At the ML-HSE level, ZnInPSe (No. 160) shows an ε∞ of 7.50.
According to ML-r2SCANh, BaMgSn (No. 62) has an ε∞ of 18.3.
According to ML-r²SCAN, Pm₃₁AsN₃₀ (No. 148) has an ε∞ of 11.0.
According to ML-r2SCAN and r2SCAN+rVV10, Ga2S3 (Cm) has an ε∞ of 5.37.
At the ML-r2SCAN+rVV10 and HSE06 level, NaAl2SbTe2Se3 (P321) shows an ε∞ of 7.31.
At the ML-HSE level, Al₇O₁₀ (No. 155) shows an ε∞ of 2.88.
At the ML-HSE level, ScMoN₃ (No. 11) shows an ε∞ of 7.41.
According to ML-r2SCAN and r2SCAN+rVV10, Al₂Se₂S (No. 146) has an ε∞ of 4.89.
According to ML-r2SCAN+U and PBEsol+U, Bi₂Fe₄S₉ (No. 55) has an ε∞ of 13.2.
According to ML-r2SCANh, BeCdSi2As4 (I-4) has an ε∞ of 10.1.
At the ML-r2SCAN and HSE06 level, Mg₃MnO₄ (No. 156) shows an ε∞ of 3.17.
At the ML-r²SCAN level, YBiCu₂Se₂S₂ (No. 99) shows an ε∞ of 11.3.
At the ML-HSE level, AcScO₂Te (No. 36) shows an ε∞ of 5.80.
According to ML-r²SCAN, ordered Cs₀.₅Li₀.₅SbTe₃ (No. 1) has an ε_elec from r2SCAN of 10.0.
At the ML-HSE06, on the structure from r2SCAN level, CaLaCrTiO₆ (No. 8) shows an ε∞ of 5.01.
At the ML-r2SCAN and HSE06 level, MgZnBeO₃ (No. 182) shows an ε∞ of 3.26.
At the ML-HSE level, silver ferrite (No. 122) shows an ε∞ of 5.00.
At the ML-r²SCAN level, Li₃Ta₈Os₃Ir₅In₅Ge₃ (No. 25) shows an ε_elec from r2SCAN of 18.8.
According to ML-HSE, Cu₂BaSnS₄ (No. 71) has an ε∞ of 6.14.
At the ML-r²SCAN level, Li₂UTeO₇ (No. 14) shows an ε_elec from r2SCAN of 3.90.
At the ML-r²SCAN level, chalcopyrite Ga₀.₅Al₀.₅P shows an ε∞ of 8.4.
According to ML-HSE06, on the structure from r2SCAN+rVV10, GaB₂₆As₂₇ (No. 216) has a HSE06 electronic dielectric constant of 9.1.
According to ML-r2SCANh, Ba₂Sn₃O₈ (No. 166) has an ε∞ of 3.40.
According to ML-r²SCAN, Pb₂TaF₉ (No. 198) has an ε_elec from r2SCAN of 2.81.
At the ML-r²SCAN level, LaPoI (Pnma) shows an ε_elec from r2SCAN of 7.96.
At the ML-HSE level, MgScAlO₄ (No. 74) shows an ε∞ of 3.26.
According to ML-r²SCAN, ScBS₃ (No. 167) has an ε_elec from r2SCAN of 6.55.
According to ML-HSE, FeGaTiO5 (Cmc21) has an ε∞ of 4.59.
According to ML-HSE, ZnNiPtO₄ (No. 74) has an ε∞ of 5.03.
At the ML-HSE level, Ag₄Mo₅O₁₇ (No. 2) shows an ε∞ of 4.72.
According to ML-r²SCAN, B₂Si₂S₇ (No. 4) has an ε_elec from r2SCAN of 5.20.
At the ML-HSE level, calcium hexafluoroarsenate (No. 115) shows an ε∞ of 1.86.